{"compound": "a-Si–Al–Ca–O–N (30.3 at.% Si, 10.6 at.% Al, 3.1 at.% Ca, 9 at.% O and 47.1 at.% N)", "method": "ML-r²SCAN", "remark": "a learned potential made the glass", "static relative permittivity εr": 9.3}
{"compound": "a-Hf–P–Ti–O–N (19.2 at.% Hf, 10.1 at.% P, 6.9 at.% Ti, 36.4 at.% O and 27.4 at.% N)", "method": "ML-r²SCAN", "remark": "a learned potential made the glass", "static relative permittivity εr": 19.1}
{"compound": "amorphous Ta80Ga20 oxide", "method": "ML-r²SCAN", "remark": "a learned potential made the glass", "static relative permittivity εr": 16.2}
{"compound": "amorphous Si74N14H12 at 2.048 g/cm³", "method": "ML-r²SCAN", "remark": "a learned potential made the glass", "static relative permittivity εr": 12.9}
{"compound": "a-In–Si–Ga–O (13.4 at.% In, 13.4 at.% Si, 10.4 at.% Ga and 62.7 at.% O)", "method": "ML-r²SCAN", "remark": "a learned potential made the glass", "static relative permittivity εr": 9.7}
{"compound": "a-Hf–Zr–Al–O–N (18.1 at.% Hf, 14.1 at.% Zr, 7.1 at.% Al, 32.2 at.% O and 28.5 at.% N)", "method": "ML-r²SCAN", "remark": "a learned potential made the glass", "static relative permittivity εr": 23.9}
{"compound": "a-Mg–Ta–O (20.1 at.% Mg, 17.1 at.% Ta and 62.8 at.% O)", "method": "ML-r²SCAN", "remark": "a learned potential made the glass", "static relative permittivity εr": 15.1}
{"compound": "a-Ge–Ta–O (21.2 at.% Ge, 10.4 at.% Ta and 68.4 at.% O)", "method": "ML-r²SCAN", "remark": "a learned potential made the glass", "static relative permittivity εr": 9.4}
{"compound": "a-LiSbTe (atomic ratio Li:Sb:Te = 22:38:40)", "method": "ML-r²SCAN", "remark": "a learned potential made the glass", "static relative permittivity εr": 32.6}
{"compound": "amorphous Si70B30 oxynitride with 14% N", "method": "ML-r²SCAN", "remark": "a learned potential made the glass", "static relative permittivity εr": 4.05}
{"compound": "a-WSbTeSe (atomic ratio W:Sb:Te:Se = 44:15:31:10)", "method": "ML-r²SCAN", "remark": "a learned potential made the glass", "static relative permittivity εr": 20.7}
{"compound": "a-B–Zr–Sc–O–N (20.6 at.% B, 12.1 at.% Zr, 7.7 at.% Sc, 45.9 at.% O and 13.7 at.% N)", "method": "ML-r²SCAN", "remark": "a learned potential made the glass", "static relative permittivity εr": 13.6}